Estimates from a network trained on simulations for known or invented materials (not simulated directly)

[ML-r²SCAN with hybrid band edges] amorphous Nd0.7Mg0.3O1.35 on monolayer WS2 (remark: a learned potential made the glass; this method failed a lab check; 4f levels left out): electron barrier height = 3.15 eV
[ML-r²SCAN with hybrid band edges] GaN–a-Sc₀.₉B₀.₁N interface (remark: a learned potential made the glass; this method failed a lab check): electron barrier height = 0.38 eV
[ML-r²SCAN with hybrid band edges] amorphous Nb0.9Zr0.1O2.45 on Si (remark: a learned potential made the glass; this method failed a lab check): electron barrier height = 0.22 eV
[ML-r²SCAN with hybrid band edges] Ge–a-SiO₁.₇₁N₀.₁₉ interface (remark: a learned potential made the glass; this method failed a lab check): electron barrier height = 4.21 eV
[ML-r²SCAN with hybrid band edges] GaN–a-B₀.₈Hf₀.₂Te₁.₆ interface (remark: a learned potential made the glass; this method failed a lab check): electron barrier height = 1.20 eV
[ML-r²SCAN with hybrid band edges] amorphous Nb2S5 on Ge (remark: a learned potential made the glass; this method failed a lab check): electron barrier height = 1.20 eV
[ML-r²SCAN with hybrid band edges] GaN–a-Zr₀.₉Y₀.₁O₁.₅ interface (remark: a learned potential made the glass; this method failed a lab check): electron barrier height = 1.20 eV
[ML-r²SCAN with hybrid band edges, after melting in r²SCAN] InGaAs₂–a-Ga₀.₉Al₀.₁O₁.₀₉N₀.₂₇ interface (remark: this method failed a lab check): electron barrier height = 0.80 eV